# Learned estimates of DFT results for known or invented materials

## ScP (Fm-3m), (111) surface
ML-r2SCAN results
E_vac − E_F: 2.52 eV

## tetragonal La2GaGe2 (P4/mbm), (301) surface plane
ML-r2SCAN results
E_vac − E_F: 3.22 eV

## cubic PmAg2In (Fm-3m), (311) surface plane
ML-r2SCAN results
E_vac − E_F: 3.49 eV

## hexagonal chromium monogermanide (P6_3/mmc), (10-10) surface plane
ML-r²SCAN+rVV10 results
E_vac − E_F: 4.66 eV

## Cr2GeN4 (Fd-3m), (110) surface
ML-r2SCAN results
E_vac − E_F: 5.11 eV

## monoclinic TaV5C4 (C2/m), (40-1) surface plane
ML-r2SCAN results
E_vac − E_F: 3.87 eV

## hexagonal PrHfB4 (P6/mmm), (20-21) surface plane
ML-r2SCAN results
E_vac − E_F: 2.98 eV

## rhombohedral Ga8Al (R-3), (10-11) surface plane
ML-r2SCAN results
E_vac − E_F: 4.19 eV

## rhombohedral Y8ZnNi32Pd7 (R3m), (01-15) surface plane
ML-r2SCAN results
E_vac − E_F: 3.95 eV

## SrLa2Ru (R3m), (11-20) surface
ML-r2SCAN results
E_vac − E_F: 2.52 eV

## orthorhombic WPt3P2 (Pmc2_1), (102) surface plane
ML-r2SCAN results
E_vac − E_F: 5.08 eV

## monoclinic Sc2SnAl (C2/m), (11-2) surface plane
ML-r2SCAN results
E_vac − E_F: 3.98 eV

## cubic Ni2FeO4 (Fd-3m), (100) surface plane
ML-r2SCAN results
E_vac − E_F: 5.68 eV

## tetragonal CoAl2 (P4/mmm), (101) surface plane
ML-r2SCAN results
E_vac − E_F: 4.33 eV

## orthorhombic BiAg2 (Cmcm), (021) surface plane
ML-r²SCAN+rVV10 results
E_vac − E_F: 4.38 eV

## hexagonal NiTa2N3 (P6_3/mcm), (0001) surface plane
ML-PBEsol results
E_vac − E_F: 4.47 eV

## cubic Nb2PtAu (Fm-3m), (331) surface plane
ML-r2SCAN results
E_vac − E_F: 4.38 eV

## orthorhombic SrCa3Ni (Pmn2_1), (010) surface plane
ML-r²SCAN+rVV10 results
E_vac − E_F: 2.68 eV

## CoO2 (P2/m), (111) surface
ML-r2SCAN results
E_vac − E_F: 6.71 eV

## Sc12Co6SnB3 (R-3m), (0001) surface
ML-r2SCAN results
E_vac − E_F: 3.68 eV

## cubic AuGeSb (P2_13), (211) surface plane
ML-r2SCAN results
E_vac − E_F: 4.64 eV

## orthorhombic Hf2TiB2 (Immm), (001) surface plane
ML-r2SCAN results
E_vac − E_F: 3.26 eV

## gamma2-CoZn13, (10-1) surface plane
ML-r2SCAN results
E_vac − E_F: 4.25 eV

## ZrTa2Be2C4 (R-3m), (0001) surface
ML-PBEsol results
E_vac − E_F: 3.63 eV

## cubic Li2BBi (Fm-3m), (110) surface plane
ML-r²SCAN+rVV10 results
E_vac − E_F: 3.52 eV

## cubic RaPdSi (P2_13), (110) surface plane
ML-r2SCAN results
E_vac − E_F: 2.04 eV

## orthorhombic CuRh4O8 (Imm2), (100) surface plane
ML-r2SCAN results
E_vac − E_F: 5.48 eV

## hexagonal Cr5Ga3 (P6_3/mcm), (10-12) surface plane
ML-r2SCAN results
E_vac − E_F: 4.40 eV

## rhombohedral Hf4Zn2SiNiBiN2 (R3), (01-18) surface plane
ML-r2SCAN results
E_vac − E_F: 3.78 eV

## tetragonal Y5Rh4Au (P4/mmm), (112) surface plane
ML-r2SCAN results
E_vac − E_F: 3.28 eV

## rhombohedral CrCo2Ni (R-3m), (01-15) surface plane
ML-r2SCAN results
E_vac − E_F: 4.68 eV

## hexagonal Fe2AlSn (P6/mmm), (11-20) surface plane
ML-r2SCAN results
E_vac − E_F: 4.26 eV